Estimated by a model fitted to DFT

According to ML-predicted hybrid DFT (HSE06), a defect pair of a substitutional nickel impurity at the aluminum site and a vacant nitrogen site in wurtzite AlN (remark: shallow levels aren't counted) has a transition level above valence band (0/-1) of 4.02 eV. According to surrogate hybrid DFT (HSE06), a defect pair of a substitutional carbon impurity at the oxygen site and interstitial cobalt in α-Al2O3 has a binding energy (positive if they attract) (C_O(+4) + Co_i(+2) → C_O–Co_i(+6)) of -1.98 eV. At the estimated DFT (r2SCAN) level, diffusion of interstitial nitrogen in bixbyite Y2O3 (-1 charge state) shows a migration barrier of 1.6 eV. According to surrogate DFT (r2SCAN), diffusion of interstitial argon in cuprite Cu2O (neutral) has a migration barrier of 0.33 eV. At the ML-predicted hybrid DFT (HSE06) level, a defect pair of a substitutional phosphorus impurity at the silicon site and interstitial sodium in alpha-quartz SiO2 (space group P3221) shows a binding energy (positive if they attract) (Fermi level at the valence band's top) of -1.29 eV. At the ML-estimated hybrid DFT (HSE06) level, interstitial C next to interstitial H in bixbyite In2O3 (space group Ia-3) shows a binding energy (positive if they attract) (between neutral defects) of 0.94 eV. According to ML-hybrid DFT (HSE06), a defect pair of a substitutional selenium impurity at the arsenic site and interstitial beryllium in zinc-blende GaAs has a binding energy (positive if they attract) (Se_As(+1) + Be_i(+2) → Se_As–Be_i(+3)) of -0.87 eV. According to surrogate hybrid DFT (HSE06), a defect pair of a substitutional barium impurity at the gallium site and interstitial chromium in 3C-GaP (remark: shallow levels aren't counted) has a transition level above valence band (0/-1) of 1.82 eV. According to ML-predicted hybrid DFT (HSE06), a defect pair of a substitutional scandium impurity at the boron site and interstitial sodium in hexagonal BN has a binding energy (positive if they attract) (Sc_B(0) + Na_i(+1) → Sc_B–Na_i(+1)) of 0.88 eV. According to estimated hybrid DFT (HSE06), a defect pair of a substitutional tellurium impurity at the oxygen site and interstitial potassium in ferroelectric orthorhombic HfO2 (remark: shallow levels aren't counted) has a transition level above valence band (+7/+5) of 0.53 eV. At the ML-predicted hybrid DFT (HSE06) level, a defect pair of a substitutional calcium impurity at the silicon site and interstitial copper in zinc-blende SiGe (space group F-43m) (ordered arrangement of the alloy atoms) (remark: shallow levels aren't counted) shows a transition level above valence band (+1/0) of 0.14 eV. At the ML-hybrid DFT (HSE06) level, a defect pair of substitutional aluminum and substitutional bismuth in diamond cubic Si shows a binding energy (positive if they attract) (Al_Si(-1) + Bi_Si(+1) → Al_Si–Bi_Si(0)) of 0.67 eV. According to estimated DFT (r2SCAN), diffusion of interstitial niobium in fluorite-type CaF2 (+3 charge state) has a migration barrier of 2.63 eV. According to ML-predicted hybrid DFT (HSE06), a defect pair of a substitutional carbon impurity at the magnesium site and a substitutional sulfur impurity at the oxygen site in rock-salt MgO (remark: shallow levels aren't counted) has a transition level below conduction band (-2/-3) of 0.16 eV. At the estimated hybrid DFT (HSE06) level, Ag on Zr's site next to a vacancy of Hf in HfZrO4 (space group Pc) (an ordered alloy) shows a binding energy (positive if they attract) (Fermi level at mid-gap) of -1.17 eV. At the ML-estimated hybrid DFT (HSE06) level, a defect pair of a substitutional tantalum impurity at the beryllium site and interstitial chlorine in wurtzite BeO shows a binding energy (positive if they attract) (Ta_Be(+2) + Cl_i(+1) → Ta_Be–Cl_i(+3)) of -1.02 eV. At the ML-predicted hybrid DFT (HSE06) level, In migration by the vacancy mechanism in SiC (space group F-43m) (3C, on Si's site, paired with a vacancy of Si, charge +1) shows a migration barrier of 7.33 eV. According to ML-hybrid DFT (HSE06), a defect pair of a substitutional selenium impurity at the sulfur site and a substitutional silicon impurity at the molybdenum site in molybdenite (MoS2) (space group P63/mmc) has a binding energy (positive if they attract) (Fermi level at mid-gap) of 0 eV. According to ML-estimated hybrid DFT (HSE06), diffusion of interstitial cobalt in β-Ga2O3 (neutral) has a migration barrier of 0.08 eV. At the estimated hybrid DFT (HSE06) level, a defect pair of a substitutional chlorine impurity at the oxygen site and a substitutional tungsten impurity at the zirconium site in monoclinic ZrO2 (remark: shallow levels aren't counted) shows a transition level above valence band (-1/-2) of 5 eV. At the surrogate hybrid DFT (HSE06) level, a defect pair of a substitutional tungsten impurity at the scandium site and interstitial nitrogen in cubic Sc2O3 (space group Ia-3) shows a binding energy (positive if they attract) (W_Sc(+3) + N_i(+2) → W_Sc–N_i(+5)) of -1.38 eV. At the ML-predicted hybrid DFT (HSE06) level, a defect pair of a substitutional beryllium impurity at the zirconium site and a vacant silicon site in zircon (ZrSiO4) (remark: shallow levels aren't counted) shows a transition level above valence band (-2/-3) of 2.89 eV. According to estimated hybrid DFT (HSE06), a defect pair of a substitutional sulfur impurity at the nitrogen site and interstitial carbon in wurtzite GaN (space group P63mc) (remark: shallow levels aren't counted) has a transition level above valence band (+1/0) of 2.24 eV. According to estimated DFT (r2SCAN), Va(C)-mediated Ti(C) diffusion in diamond-cubic C (-1 charge state) has a migration barrier of 7.88 eV. At the ML-hybrid DFT (HSE06) level, a defect pair of substitutional chlorine and substitutional silicon in diamond-cubic Ge (space group Fd-3m) (remark: shallow levels aren't counted) shows a transition level below conduction band (0/-1) of 0.02 eV. According to estimated DFT (r2SCAN), Fe migration by the interstitial mechanism in ZnO (space group P63mc) (wurtzite, charge 0) has a migration barrier of 0.69 eV. According to ML-estimated hybrid DFT (HSE06), Ca on In's site next to O on P's site in zinc-blende InP (space group F-43m) has a binding energy (positive if they attract) (Ca_In(-1) + O_P(+1) → Ca_In–O_P(0)) of 1.19 eV. At the ML-estimated hybrid DFT (HSE06) level, a defect pair of a substitutional gallium impurity at the oxygen site and a substitutional zirconium impurity at the tin site in tetragonal rutile SnO2 shows a binding energy (positive if they attract) (between neutral defects) of 0.25 eV. According to surrogate hybrid DFT (HSE06), a defect pair of a substitutional hafnium impurity at the indium site and interstitial potassium in InGaZnO4 (space group P2/m) (ordered arrangement of the alloy atoms) has a binding energy (positive if they attract) (Hf_In(+1) + K_i(+1) → Hf_In–K_i(+2)) of -0.21 eV. According to estimated hybrid DFT (HSE06), diffusion of interstitial aluminum in zinc-blende ZnSe (-1 charge state) has a migration barrier of 1.05 eV. At the ML-estimated DFT (r2SCAN) level, Va(Al)-mediated B(Al) diffusion in zinc-blende AlAs (-3 charge state) shows a migration barrier of 2.04 eV. At the ML-predicted DFT (r2SCAN) level, diffusion of interstitial palladium in zinc-blende BAs (+2 charge state) shows a migration barrier of 1.65 eV.